Compound  Space group  System  Functional  Formation energy E_f [eV]
Ti3SnO8  No. 121  neutral vacant tin site, Sn-rich  ML-DFT-r2SCAN  9.12